Estimates for ideal, clean interfaces

{"compound": "Fm-3m PbTe(111) on Cmme Pb2OClF(111)", "method": "estimated r²SCAN+rVV10", "work of interfacial separation [J m⁻²]": 0.34}
{"compound": "cubic ThTe(111) with a cubic SrHg(100) overlayer", "method": "estimated r²SCAN+rVV10", "work of interfacial separation [J m⁻²]": 1.72}
{"compound": "cubic ZnS(100) with an orthorhombic Bi₂TeO₆(010) overlayer", "method": "estimated r²SCAN+rVV10", "work of interfacial separation [J m⁻²]": 1.64}
{"compound": "cubic Tl₂PtCl₆(111) with a cubic RhSi(111) overlayer", "method": "estimated r²SCAN+rVV10", "remark": "this method failed a lab check: work of separation", "work of interfacial separation [J m⁻²]": 1.24}
{"compound": "Fd-3m Ca2Ta2O7(100) on R-3m BaTiF6(10-10)", "method": "estimated r²SCAN+rVV10", "work of interfacial separation [J m⁻²]": 0.77}
{"compound": "Fm-3m NaBr(100) on Amm2 BaTiO3(100)", "method": "estimated r²SCAN+rVV10", "work of interfacial separation [J m⁻²]": 1.06}
{"compound": "cubic NdHg(111) with a tetragonal Pt₃Ge(101) overlayer", "method": "estimated r²SCAN+rVV10", "work of interfacial separation [J m⁻²]": 3.21}
{"compound": "orthorhombic PtGe₂(110) with a cubic Ir(100) overlayer", "method": "estimated r²SCAN+rVV10", "work of interfacial separation [J m⁻²]": 3.9}
{"compound": "hexagonal WSe₂(0001) with a tetragonal MnPd(001) overlayer", "method": "estimated r²SCAN+rVV10", "remark": "this method failed a lab check: work of separation", "work of interfacial separation [J m⁻²]": 0.96}
{"compound": "P4/mbm YB4(100) on I4/mmm Dy2O2Te(102)", "method": "estimated r²SCAN+rVV10", "remark": "this method failed a lab check: work of separation", "work of interfacial separation [J m⁻²]": 1.95}
{"compound": "Ga(010)/KMgF₃(110) (cubic perovskite structure)", "method": "estimated r²SCAN+rVV10", "remark": "this method failed a lab check: a work of adhesion's change between two substrates", "work of separation (WoS) [J m⁻²]": 0.34}
{"compound": "cubic GaN(100) with a tetragonal Cu₂CdSnTe₄(001) overlayer", "method": "estimated r²SCAN+rVV10", "work of interfacial separation [J m⁻²]": 2.25}
{"compound": "cubic LaRh₂(100) with a hexagonal YGa₂(10-11) overlayer", "method": "estimated r²SCAN+rVV10", "work of interfacial separation [J m⁻²]": 2.74}
{"compound": "Pm-3m NdZn(100) on F-43m InP(100)", "method": "estimated r²SCAN+rVV10", "remark": "this method failed a lab check: work of separation", "work of interfacial separation [J m⁻²]": 2.7}
{"compound": "cubic PbSe(110) with a rhombohedral Y₂C(10-14) overlayer", "method": "estimated r²SCAN+rVV10", "remark": "this method failed a lab check: work of separation", "work of interfacial separation [J m⁻²]": 1.67}
{"compound": "hexagonal Zr(10-11) with a cubic Na(100) overlayer", "method": "estimated r²SCAN+rVV10", "work of interfacial separation [J m⁻²]": 1.11}